Values estimated by a neural network for materials that may not exist.

With ML-r²SCAN+rVV10, we obtain for amorphous Si54N46 oxide (remark: a learned potential made the glass) a formation energy of -2.19 eV atom⁻¹. With ML-r²SCAN+rVV10, we obtain for a-Se-P-As (21 at.% P and 8 at.% As, balance Se) (remark: a learned potential made the glass) a formation energy of 0.02 eV atom⁻¹. With ML-r²SCAN+rVV10, we obtain for a-Ta-Sr-Ti-O (cation ratio Ta:Sr:Ti = 50:28:22) (remark: a learned potential made the glass) a formation energy of -3.23 eV atom⁻¹. With ML-r²SCAN+rVV10, we obtain for a-Se-S-Sb (32 at.% S and 24 at.% Sb, balance Se) (remark: a learned potential made the glass) a formation energy of -0.05 eV atom⁻¹. Calculations on a-Ge-Se-As-Te (27 at.% Se, 20 at.% As and 13 at.% Te, balance Ge) with ML-r²SCAN+rVV10 (remark: a learned potential made the glass) yield a formation energy of -0.02 eV atom⁻¹. Calculations on a-Si33.4Ca5.9O37.1N23.7 with ML-r²SCAN+rVV10 (remark: a learned potential made the glass) yield a formation energy of -2.22 eV atom⁻¹. With ML-r²SCAN+rVV10, we obtain for a-Si24.4Al6.8Ta6.4O37.5N25 (remark: a learned potential made the glass) a formation energy of -2.18 eV atom⁻¹. Calculations on a-Se-As-Si (18 at.% As and 16 at.% Si, balance Se) with ML-r²SCAN+rVV10 (remark: a learned potential made the glass) yield a formation energy of -0.21 eV atom⁻¹. With ML-r²SCAN+rVV10, we obtain for a-La24.9Al15.9O55N4.1 (remark: a learned potential made the glass) a formation energy of -3.38 eV atom⁻¹. Calculations on amorphous Se86La14 oxide with ML-r²SCAN+rVV10 (remark: a learned potential made the glass) yield a formation energy of -1.42 eV atom⁻¹. With ML-r²SCAN+rVV10, we obtain for a-Se-As (31 at.% As, balance Se) (remark: a learned potential made the glass) a formation energy of 0.00 eV atom⁻¹. With ML-DFT (r2SCAN), we obtain for Fe-P-B metallic glass (31 at.% P and 4 at.% B, balance Fe) (remark: a learned potential made the glass) a formation energy of -0.15 eV atom⁻¹. With ML-r²SCAN+rVV10, we obtain for a-Hf33.2Y5O37.7N24.1 (remark: a learned potential made the glass) a formation energy of -2.94 eV atom⁻¹. Calculations on amorphous In43Al30Ni19Si8 oxide with ML-r²SCAN+rVV10 (remark: a learned potential made the glass) yield a formation energy of -2.31 eV atom⁻¹. Calculations on Fe-P-C metallic glass (10 at.% P and 4 at.% C, balance Fe) with ML-DFT (r2SCAN) (remark: a learned potential made the glass) yield a formation energy of 0.04 eV atom⁻¹. With ML-r²SCAN+rVV10, we obtain for amorphous Al61Hf39 oxynitride with 50% N (remark: a learned potential made the glass) a formation energy of -2.40 eV atom⁻¹. Calculations on amorphous Si57Te29Ni14 oxynitride with 33% N with ML-r²SCAN+rVV10 (remark: a learned potential made the glass) yield a formation energy of -1.76 eV atom⁻¹. With ML-DFT (r2SCAN), we obtain for Co-Ca-B metallic glass (21 at.% Ca and 7 at.% B, balance Co) (remark: a learned potential made the glass) a formation energy of 0.11 eV atom⁻¹. With ML-DFT (r2SCAN), we obtain for Ir-Mg-Si metallic glass (38 at.% Mg and 7 at.% Si, balance Ir) (remark: a learned potential made the glass) a formation energy of -0.28 eV atom⁻¹. Calculations on Fe-B-Co metallic glass (17 at.% B and 8 at.% Co, balance Fe) with ML-DFT (r2SCAN) (remark: a learned potential made the glass) yield a formation energy of 0.04 eV atom⁻¹. Calculations on amorphous Al76Zr13Hf11 oxide with ML-r²SCAN+rVV10 (remark: a learned potential made the glass) yield a formation energy of -3.35 eV atom⁻¹. Calculations on a-Sn-Mg-Zn-In-O (cation ratio Sn:Mg:Zn:In = 44:28:17:11) with ML-r²SCAN+rVV10 (remark: a learned potential made the glass) yield a formation energy of -2.00 eV atom⁻¹. With ML-r²SCAN+rVV10, we obtain for amorphous Zr93Ti7 oxide (remark: a learned potential made the glass) a formation energy of -3.65 eV atom⁻¹. With ML-r²SCAN+rVV10, we obtain for amorphous H15B24C26Fe35 at 2.721 g/cm³ (remark: a learned potential made the glass) a formation energy of 0.41 eV atom⁻¹. Calculations on a-In-Al-Sn-Mg-O (cation ratio In:Al:Sn:Mg = 61:23:9:7) with ML-r²SCAN+rVV10 (remark: a learned potential made the glass) yield a formation energy of -2.16 eV atom⁻¹. Calculations on a-Sr-Hf-O (cation ratio Sr:Hf = 66:34) with ML-r²SCAN+rVV10 (remark: a learned potential made the glass) yield a formation energy of -3.38 eV atom⁻¹. With ML-r²SCAN+rVV10, we obtain for a-W-Sn-Ti-O (cation ratio W:Sn:Ti = 40:37:23) (remark: a learned potential made the glass) a formation energy of -2.27 eV atom⁻¹. Calculations on amorphous Bi51Ge23Lu20Al6 oxide with ML-r²SCAN+rVV10 (remark: a learned potential made the glass) yield a formation energy of -2.02 eV atom⁻¹. With ML-r²SCAN+rVV10, we obtain for a-Si-Ge-As-Sb (34 at.% Ge, 7 at.% As and 6 at.% Sb, balance Si) (remark: a learned potential made the glass) a formation energy of 0.18 eV atom⁻¹. Calculations on amorphous S62Ti35Sr3 oxide with ML-r²SCAN+rVV10 (remark: a learned potential made the glass) yield a formation energy of -2.30 eV atom⁻¹. Calculations on a-Zr34.6O57.5N7.8 with ML-r²SCAN+rVV10 (remark: a learned potential made the glass) yield a formation energy of -3.39 eV atom⁻¹. With ML-r²SCAN+rVV10, we obtain for a-SiC0.538 (2.174 g/cc) (remark: a learned potential made the glass) a formation energy of 0.36 eV atom⁻¹.